ML estimates for known or invented materials:

With an ML model of the study of adsorption in HSE06 (starting from r2SCAN's structures), we obtain for the O26PtSeSi6W3 (110) surface (P21/c) a HSE06 adsorption energy of H2O of -1.55 eV.
Calculations on the (-311) surface of SrCu7O12 (P1) with an ML model of the study of adsorption in HSE06+D4 (starting from r2SCAN's structures) yield an E_ads(H) from HSE06+D4 of -2.72 eV.
Calculations on the AgAs3LiP3Sn4 (001) surface (P21) with ML-RPBE yield a RPBE ΔE_ads(*H) of -0.07 eV.
With an ML model of the study of adsorption in HSE06 (starting from r2SCAN+rVV10's structures), we obtain for the (110) surface of K2Hf2Se5 (Cmc21) a HSE06 adsorption energy of CO of -0.47 eV.
With ML-r²SCAN, we obtain for the (0001) surface of Sr2FeGa3 (P63/mmc) an energy of adsorption of OH (r²SCAN meta-GGA) of -1.89 eV.
Calculations on the Bi3Co2 (0001) surface (R-3c) with ML-r²SCAN yield a r²SCAN adsorption energy of H of 0.13 eV.
Calculations on the (100) surface of La6DyTm4Te2Mo8 (I212121) with ML-RPBE yield a RPBE ΔE_ads(*H) of -0.78 eV.
Calculations on the ILa3Sr2 (221) surface (P4132) with ML-RPBE yield a RPBE ΔE_ads(*N) of -2.43 eV.
Calculations on the Ac3Cr4H4O16Y (110) surface (Pna21) with ML-RPBE yield a RPBE ΔE_ads(*H) of -0.49 eV.
Calculations on the (201) surface of Sc3VN4 (Cmmm) with ML-RPBE yield a RPBE ΔE_ads(*O) of 0.15 eV.
Calculations on the CoInSr2 (0001) surface (R3m) with ML-r²SCAN yield an energy of adsorption of CO (r²SCAN meta-GGA) of -1.01 eV.
Calculations on the La3Sc4Sn4 (011) surface (Immm) with an ML model of the study of adsorption in HSE06 (starting from r2SCAN's structures) yield a HSE06-calculated hydrogen adsorption energy ΔE_H of -0.97 eV.
With ML-RPBE, we obtain for the Mg2SnY2 (001) surface (Immm) a RPBE ΔE_ads(*N) of -1.43 eV.
With ML-BEEF-vdW, on RPBE's structures, we obtain for the Fe4Ir2Pt (101) surface (P4/nbm) an E_ads(O) from BEEF-vdW of -0.38 eV.
With an ML model of the study of adsorption in HSE06+D4 (starting from r2SCAN+rVV10's structures), we obtain for the (110) surface of Co5AlSi2 (Immm) an E_ads(H) from HSE06+D4 of -0.75 eV.
With ML-r²SCAN, we obtain for the Ho5Li3S8 (112) surface (I4/mmm) an energy of adsorption of CH3 (r²SCAN meta-GGA) of 0.43 eV.
Calculations on the InSc4Zr4 (211) surface (I4/mmm) with ML-r²SCAN yield a r²SCAN adsorption energy of H of -1.24 eV.
With ML-RPBE, we obtain for the (110) surface of Co3SZn4 (Im-3m) a RPBE adsorption energy of CO of -1.50 eV.
With ML-RPBE, we obtain for the Hf29Mn6 (100) surface (P-1) a RPBE ΔE_ads(*C) of 0.31 eV.
Calculations on the Cd3GeNi4 (101) surface (P4/mmm) with ML-RPBE yield a RPBE ΔE_ads(*N) of 0.55 eV.
With an ML model of the study of adsorption in HSE06 (starting from r2SCAN's structures), we obtain for the C4Se8V9 (11-26) surface (R-3m) a HSE06-calculated hydrogen adsorption energy ΔE_H of -0.51 eV.
With an ML model of the study of adsorption in HSE06 (starting from r2SCAN's structures), we obtain for the Al3Hf (111) surface (Pm-3m) a HSE06-calculated carbon adsorption energy ΔE_C of 2.70 eV.
With ML-RPBE, we obtain for the Ga2MgO2 (001) surface (C2/m) a RPBE ΔE_ads(*C) of 4.12 eV.
Calculations on the CO4Si3 (110) surface (Cmcm) with an ML model of the study of adsorption in HSE06 (starting from r2SCAN's structures) yield a HSE06 adsorption energy of H2O of -1.07 eV.
Calculations on the Sn3Sr3Zn (012) surface (Pmmn) with ML-RPBE yield a RPBE ΔE_ads(*N) of 0.42 eV.
With ML-r²SCAN, we obtain for the Na2Se·5H2O (130) surface (Cmcm) a r²SCAN adsorption energy of N of 2.20 eV.
Calculations on the Ag3In3Mg (01-15) surface (R3m) with ML-RPBE yield a RPBE ΔE_ads(*H) of 0.29 eV.
Calculations on the (001) surface of CaCo2As2 (I4/mmm) with ML-RPBE yield a RPBE ΔE_ads(*H) of 0.15 eV.
With ML-r²SCAN, we obtain for the GaW31 (111) surface (Fm-3m) an energy of adsorption of CH3 (r²SCAN meta-GGA) of -0.21 eV.
Calculations on the (001) surface of Ba4TiNb9O18 (P4/mmm) with ML-RPBE yield a RPBE ΔE_ads(*H) of -0.13 eV.
With ML-RPBE, we obtain for the ordered Al0.4In0.6 (111) surface (Cmce) a RPBE ΔE_ads(*H) of 0.24 eV.
Calculations on the CoGdNaO6W (001) surface (P21) with ML-r²SCAN yield a r²SCAN adsorption energy of N of 2.27 eV.